Estimated by a model fitted to DFT

{"formula": "B2O3(01−11)–Cr(110) interface", "xc": "ML-predicted r2SCAN+rVV10", "remark": "this method failed a lab check: a work of adhesion's change between two substrates", "work of interfacial separation per unit area [J/m2]": 1.06}
{"formula": "AcH2(111)/Pd2Si(10-10) stack", "xc": "ML-predicted r2SCAN+rVV10", "interface separation energy [J/m2]": 2.45}
{"formula": "YGe3(010)/InGa3N4(010) [wurtzite (11-20)] stack", "xc": "ML-predicted r2SCAN+rVV10", "remark": "this method failed a lab check: work of separation", "interface separation energy [J/m2]": 2.73}
{"formula": "Cmcm BaPd(010) on F-43m AlSb(110)", "xc": "ML-predicted r2SCAN+rVV10", "remark": "this method failed a lab check: work of separation", "interface separation energy [J/m2]": 1.01}